Estimates for ideal, clean interfaces

| compound | theory | remark | W_sep [J/m²] |
|---|---|---|---|
| In(101) [I4/mmm] on W₂C(010) [Pbcn] | ML-estimated r²SCAN+rVV10 | - | 2.7 |
| CuAl₂(110) [I4/mcm] on Tm(0001) [P6₃/mmc] | ML-estimated r²SCAN+rVV10 | - | 3.1 |
| Zn₂PN₃(100) [Cmc2₁] on HfO₂(011) [Pbca] | ML-estimated r²SCAN+rVV10 | - | 1.6 |
| CoSi(100) [P2₁3] on Co(101̄1) [P6₃/mmc] | ML-estimated r²SCAN+rVV10 | - | 4.1 |
| Ti₅Te₄(110) [I4/m] on VB(010) [Cmcm] | ML-estimated r²SCAN+rVV10 | - | 2.4 |
| Fm-3m ScSb(100) on Cmce Ba5Sb4(100) | ML-estimated r²SCAN+rVV10 | this method failed a lab check: work of separation | 0.8 |
| Ti₅Si₃(101̄0) [P6₃/mcm] on TiB(101) [Pnma] | ML-estimated r²SCAN+rVV10 | - | 4.4 |
| SrSe(100) [Fm3̄m] on K₂UO₄(001) [I4/mmm] | ML-estimated r²SCAN+rVV10 | - | 0.7 |
| Pbca ZnSb(010) on F-43m InP(110) | ML-estimated r²SCAN+rVV10 | - | 0.9 |
| C(110) [Fd3̄m] on YScO₃(100) [Pnma] | ML-estimated r²SCAN+rVV10 | - | 1.3 |
| Ni₃Se₂(011̄2) [R32] on NbN(101̄0) [P6̄m2] | ML-estimated r²SCAN+rVV10 | - | 0.5 |
| Zr₅Al₃C(0001) [P6₃/mcm] on Bi₂Se₃(0001) [R3̄m] | ML-estimated r²SCAN+rVV10 | this method failed a lab check: work of separation | 2.4 |
| Fm-3m Rh(110) on I4/mmm NbPd3(112) | ML-estimated r²SCAN+rVV10 | - | 4.4 |
| Na(100) [Im3̄m] on CrO₂(110) [P4₂/mnm] | ML-estimated r²SCAN+rVV10 | - | 2.1 |
| CdF₂(110) [Fm3̄m] on La₃TaO₇(001) [Cmcm] | ML-estimated r²SCAN+rVV10 | - | 2 |
| CuSe₂(010) [Pnnm] on Mg₄Nb₂O₉(0001) [P3̄c1] | ML-estimated r²SCAN+rVV10 | this method failed a lab check: work of separation | 0.5 |